Estimates from a network trained on simulations for materials that may not exist

| Formula | Functional | Remark | Result |
|---|---|---|---|
| La-terminated X1 oxyorthosilicate-type La2SiO5 (010)/CuPd (110) interface | ML-r2SCAN+rVV10 | this method failed a lab check | reversible work per unit area to separate the interface into two free surfaces 1.04 J/m2 |
| I4_1/a BaAu2O4 (100) deposited on P4/mmm FePt (101) | ML-r2SCAN+rVV10 | this method failed a lab check | work per unit area to separate the interface into two free surfaces 3.42 J/m2 |